ML estimates for possibly hypothetical materials:

We ran ML-r2SCAN+rVV10 on the Cr₅B₃(001)/Xe(111) interface (remark: this method failed a lab check) and found that its interfacial work of separation is 0.3 J m⁻².

When I-42d AgGaS2(101) on R-3m SrCN2(01-12), fit 2 is calculated with ML-r2SCAN+rVV10 (remark: this method failed a lab check), the interfacial work of separation is 0.7 J m⁻².

When the Ta₂C(011̄1)/rhombohedral BaTiO₃(112̄0) interface is calculated with ML-r2SCAN+rVV10 (remark: this method failed a lab check), the interfacial work of separation is 1.8 J m⁻².

When the PdTe₂(0001)/tetragonal BaTiO₃(210) interface is calculated with ML-r2SCAN+rVV10 (remark: this method failed a lab check), the interfacial work of separation is 0.5 J m⁻².

When P63/mmc Dy(0001) on Pnma LaScO3(001) is calculated with ML-r2SCAN+rVV10 (remark: this method failed a lab check), the interfacial work of separation is 2.0 J m⁻².

When the PrMg₂(111)/Hf₂N₂S(0001) interface is calculated with ML-r2SCAN+rVV10 (remark: this method failed a lab check), the interfacial work of separation is 2.0 J m⁻².

We ran ML-r2SCAN+rVV10 on the KPrS₂(101̄4)/rhombohedral Al₂O₃(0001) interface (remark: this method failed a lab check) and found that its interfacial work of separation is 1.3 J m⁻².

When the GaAs(110)/Sr₃SbF₃(100) [Pm3̄m] interface is calculated with ML-r2SCAN+rVV10 (remark: this method failed a lab check), the interfacial work of separation is 0.6 J m⁻².

We ran ML-r2SCAN+rVV10 on the NaRhO₂(0001)/RhInN₂(010) [Pmc2₁] [wurtzite (10-10)] interface (remark: this method failed a lab check) and found that its interfacial work of separation is 1.1 J m⁻².

We ran ML-r2SCAN+rVV10 on the Ba₂ZnSb₂(010)/MgF₂(101) interface (remark: this method failed a lab check) and found that its interfacial work of separation is 0.6 J m⁻².

When the NbGa₃(001)/In₂O₃(100) interface is calculated with ML-r2SCAN+rVV10 (remark: this method failed a lab check), the interfacial work of separation is 2.0 J m⁻².

We ran ML-r2SCAN+rVV10 on the BeS(111)B/PdZnO₂(0001) [R3̄m] interface (remark: this method failed a lab check) and found that its interfacial work of separation is 2.3 J m⁻².

We ran ML-r2SCAN+rVV10 on P-3m1 Ti2O(10-10) on R-3m CuRhO2(01-12) (remark: this method failed a lab check) and found that its interfacial work of separation is 4.8 J m⁻².

When the In₂Si₂O₇(110)/Cs₂ZrCl₆(111) interface is calculated with ML-r2SCAN+rVV10 (remark: this method failed a lab check), the interfacial work of separation is 0.4 J m⁻².

When the Si₃Ge(112) [diamond structure (110)]/MgO(100) interface, coincidence cell 2 is calculated with ML-r2SCAN+rVV10 (remark: this method failed a lab check), the interfacial work of separation is 0.6 J m⁻².

We ran ML-r2SCAN+rVV10 on the MgCl₂(0001)/ZnTe(110) interface (remark: this method failed a lab check) and found that its interfacial work of separation is 0.1 J m⁻².